1. orthorhombic IrGe (101)/fcc Rh (111) interface: ML-r2SCAN+rVV10 (remark: this method failed a lab check) separation work 4.0 J m⁻²
2. cubic KBr (100)/tetragonal Pd4Se (001) interface, coincidence cell 2: ML-r2SCAN+rVV10 (remark: this method failed a lab check) separation work 0.9 J m⁻²
3. hexagonal Ti2AlC (0001)/hexagonal TaSi2 (0001) interface: ML-r2SCAN+rVV10 (remark: this method failed a lab check) separation work 4.9 J m⁻²
4. Fm-3m Pt(110) on Pnma Ca2Si(001): ML-r2SCAN+rVV10 (remark: this method failed a lab check) separation work 4.0 J m⁻²
5. cubic Fe (110)/cubic GaSb (100) interface, coincidence cell 4: ML-r2SCAN+rVV10 (remark: this method failed a lab check) separation work 2.5 J m⁻²
6. I4/mmm Y2BiO2(103) on P63/mmc Ho(0001): ML-r2SCAN+rVV10 (remark: this method failed a lab check) separation work 2.1 J m⁻²
7. monoclinic Pd5B2 (100)/cubic La2Hf2O7 (110) interface: ML-r2SCAN+rVV10 (remark: this method failed a lab check) separation work 1.0 J m⁻²
8. cubic ZrMo2 (100)/tetragonal GeO2 (110) interface, coincidence cell 2: ML-r2SCAN+rVV10 (remark: this method failed a lab check) separation work 3.2 J m⁻²
9. hexagonal WSe2 (0001)/monoclinic TiS3 (001) interface: ML-r2SCAN+rVV10 (remark: this method failed a lab check) separation work 0.3 J m⁻²
10. orthorhombic FeAl6 (001)/D03 Fe3Si (100) interface: ML-r2SCAN+rVV10 (remark: this method failed a lab check) separation work 4.5 J m⁻²
11. P41212 MgAs4(100) on Fm-3m SrSe(100): ML-r2SCAN+rVV10 (remark: this method failed a lab check) separation work 0.5 J m⁻²
12. tetragonal ZnCN2 (110)/cubic Si (100) interface, coincidence cell 2: ML-r2SCAN+rVV10 (remark: this method failed a lab check) separation work 1.1 J m⁻²